These calculated values have been blurred a little, so none is exact

compound	symmetry	system	method	remark	result
4H-SiC	-	one F atom in place of a host C atom paired with interstitial F at nearest-neighbour distance	approximate HSE06	-	transition level for +2/+1 relative to the VBM 2.55 eV
monoclinic HfO2	-	Mg_Hf-S_O pair	approximate HSE06	-	transition level for +2/0 relative to the VBM 2.69 eV
monoclinic ZrO2	P21/c	interstitial O paired with interstitial O	approximate HSE06	O_i–O_i(0) is lower with its parts further apart	ε(0/-2) above the valence band maximum 2.3 eV
In0.5Ga0.5As, with In and Ga in alternate (001) planes (the real alloy is mostly random)	-	C_As-Zn_Ga pair	approximate HSE06	at or just beyond a band edge in HSE06	transition level above valence band (-1/-2) -0.55 eV
wurtzite AlN	-	complex of Hf at a site normally held by Al and the Ge_Al substitutional defect at nearest-neighbour separation	approximate HSE06	-	ε(0/-1) referenced to the valence band edge 4.62 eV
wurtzite ZnO	-	nearest-neighbor pair of a Li_Zn substitution and substitutional Ag on the Zn sublattice	approximate HSE06	-	thermodynamic charge transition level (0/-1) from the valence band 0.6 eV
β-Ga2O3	C2/m	Li in place of one Ga atom	approximate HSE06	-	+1/0 charge-state transition energy above the VBM 1.1 eV
wurtzite GaN	-	empty N lattice site and P at a site normally held by N side by side	approximate HSE06	-	+1/0 level, VBM-referenced 3.23 eV